Rough figures, taken from calculations and perturbed at random

approximate HSE06 hybrid DFT run on AlAs (F-43m), F migration by the interstitial mechanism, zinc-blende, charge -1 finished: E_m (3D) = 1.22 eV
approximate HSE06 hybrid DFT run on monoclinic HfZrO4 (hafnium zirconium oxide) (Pc, monoclinic), C_O-Ga_Hf associate, chemically ordered alloy (remark: the host may rearrange around C_O–Ga_Hf(+5); C_O–Ga_Hf(+5) may not be converged; the host may rearrange around C_O(+6); C_O(+6) may not be converged) finished: binding energy of the complex for (C_O-Ga_Hf)^{5+} formed from C_O^{6+} + Ga_Hf^{-} (positive if bound) = 3.06 eV
approximate HSE06 hybrid DFT run on zinc-blende InP (F-43m), Si on In's site next to interstitial H finished: (2+/0) charge transition level above the VBM = 0.84 eV
approximate HSE06 hybrid DFT run on m-HfO2, C_O-Ta_Hf associate finished: (3+/2+) charge transition level above the VBM = 2.81 eV
approximate HSE06 hybrid DFT run on cubic O3Y2, Ge_Y-Zr_Y associate finished: (2+/0) charge transition level above the VBM = 3.59 eV
approximate HSE06 hybrid DFT run on sphalerite SeZn, V_Se-V_Se associate finished: binding energy of the complex for (V_Se-V_Se)^{4+} formed from V_Se^{2+} + V_Se^{2+} (positive if bound) = -1.54 eV
approximate r2SCAN meta-GGA run on fcc Ni (Fm-3m, cubic), migration of the Au_Ni–V_Ni pair finished: E_m (3D) = 1.53 eV
approximate HSE06 hybrid DFT run on zinc-blende AsB (F-43m, cubic), Cl hopping between interstitial positions, charge state -1 finished: E_m (3D) = 1.58 eV
approximate HSE06 hybrid DFT run on wurtzite GaN, Fe_Ga-V_N associate finished: (2+/+) charge transition level above the VBM = 0.97 eV
approximate r2SCAN meta-GGA run on zircon-type HfO4Si (I4_1/amd, tetragonal), migration of the Cl_O–V_O pair, charge state +3 finished: E_m (3D) = 3.21 eV
approximate HSE06 hybrid DFT run on B1 MgO, N_O-V_Mg associate (remark: N_O–v_Mg(+5) may not be converged; N_O–v_Mg(+3) can rearrange into a lower defect; N_O–v_Mg can rearrange into a lower defect) finished: (5+/3+) charge transition level above the VBM = 0.16 eV
approximate HSE06 hybrid DFT run on 2H-WSe2 (P63/mmc), N on Se's site next to P on Se's site (remark: N_Se–P_Se(-2) has its parts in two layers) finished: (−/2−) charge transition level above the VBM = 0.62 eV
approximate HSE06 hybrid DFT run on diamond cubic Si, B_Si-C_i associate finished: binding energy of the complex for E_F at midgap (positive if bound) = 1.81 eV
approximate HSE06 hybrid DFT run on C (Fd-3m), Be on C's site next to a vacancy of C (remark: Be_C–v_C(-3) may not be converged) finished: (2−/3−) charge transition level above the VBM = 4.82 eV
approximate HSE06 hybrid DFT run on β-N4Si3, Ge_Si-H_i associate (remark: some electrons of Ge_Si–H_i(-3) may be the host's own) finished: binding energy of the complex for (Ge_Si-H_i)^{3-} formed from Ge_Si^{2-} + H_i^{-} (positive if bound) = -1.01 eV
approximate HSE06 hybrid DFT run on ZrO2 (P21/c), Be migration by the interstitial mechanism, monoclinic, charge +2 finished: migration barrier along [0 0 1] = 0.3 eV
approximate HSE06 hybrid DFT run on A-La2O3, V_La (remark: the host may rearrange around v_La(-1)) finished: (−/3−) charge transition level above the VBM = 1.29 eV
approximate r2SCAN meta-GGA run on tetragonal OSn (P4/nmm, tetragonal), Ge hopping between interstitial positions, charge state +2 finished: barrier to migration along the (0 0 1) plane = 1.08 eV
approximate HSE06 hybrid DFT run on cubic O3Sc2, Al_Sc-N_O associate (remark: the host may rearrange around Al_Sc–N_O(+3)) finished: binding energy of the complex for (Al_Sc-N_O)^{3+} formed from Al_Sc^{0} + N_O^{3+} (positive if bound) = 1.03 eV
approximate HSE06 hybrid DFT run on wurtzite ZnO (P63mc), S on O's site next to Sn on Zn's site finished: binding energy of the complex for E_F at midgap (positive if bound) = 0.18 eV
approximate HSE06 hybrid DFT run on 2H-MoS2, P_S-Ti_Mo associate (remark: at or just beyond a band edge in HSE06) finished: (0/−) charge transition level above the VBM = -0.79 eV
approximate HSE06 hybrid DFT run on zinc-blende SZn (F-43m, cubic), migration of the O_S–V_S pair, charge state 0 finished: E_m (3D) = 3.13 eV
approximate HSE06 hybrid DFT run on α-Al2O3, Si_Al-V_O associate (remark: Si_Al–v_O can rearrange into a lower defect) finished: (2+/+) charge transition level above the VBM = 3.59 eV
approximate HSE06 hybrid DFT run on β-Ga2O3 (C2/m), N on O's site next to interstitial Li finished: binding energy of the complex for neutral defects (positive if bound) = 2.19 eV